ML-G0W0 with spin-orbit coupling gives WSrO4 [P-1] a predicted energy gap of 6.95 eV.
ML-HSE gives CsSn2(PO4)3 [R-3] a predicted energy gap of 5.69 eV.
ML-HSE predicts that Ca2Au [Pnnm] has a predicted energy gap of 0.00 eV.
ML-HSE predicts that Bi8Ga3Y12Se9S6 [Pmmm] has a predicted energy gap of 0.00 eV.
ML-HSE predicts that Hf2InBiAs [P21/m] has a predicted energy gap of 0.00 eV.
an ML model of an optimally tuned hybrid with spin-orbit coupling predicts that K6Ac2Be9O15 [P-1] has a predicted energy gap of 6.62 eV.
ML-HSE06+D3 gives SeS [P3221] a predicted energy gap of 2.21 eV.
ML-HSE predicts that C9H9F2N3O3S [P-1] has a predicted energy gap of 4.27 eV.
ML-HSE predicts that K2SiF8 [C2/m] has a predicted energy gap of 6.09 eV.
ML-HSE predicts that Na4Sb3Mn3O13H [Cc] has a predicted energy gap of 2.10 eV.
an ML model of an optimally tuned hybrid with spin-orbit coupling predicts that MgGe2Pt2Se4S [P-1] has a predicted energy gap of 0.93 eV.
ML-HSE predicts that MgAs2F12 [P-1] has a predicted energy gap of 7.84 eV.
ML-HSE predicts that Sn2Ge9Si4 [C2/m] has a predicted energy gap of 0.81 eV.
ML-HSE predicts that MgZrWO6 [R3] has a predicted energy gap of 4.75 eV.
ML-HSE06+D3 gives W7TcS16 [Cm] a predicted energy gap of 0.92 eV.
ML-G0W0 with spin-orbit coupling gives BiN9 [P21/c] a predicted energy gap of 3.75 eV.
ML-HSE predicts that Rb2CoI2Br2 [P-1] has a predicted energy gap of 3.66 eV.
ML-HSE gives Y6Te10O23 [Cm] a predicted energy gap of 1.10 eV.
ML-HSEsol gives BeMg3S4 [Pnn2] a predicted energy gap of 4.73 eV.
ML-HSE predicts that NaTe2PdN2O12 [P1] has a predicted energy gap of 2.24 eV.
ML-HSE predicts that CdHgK4Te2 [R-3m] has a predicted energy gap of 2.10 eV.
ML-HSE predicts that MnPbO3 [P2/c] has a predicted energy gap of 1.74 eV.
ML-HSE predicts that GaSmO3 [Pnma] (remark: 4f levels left out) has a predicted energy gap of 5.78 eV.
ML-HSE gives Co9VNb2 [P4/mmm] a predicted energy gap of 0.00 eV.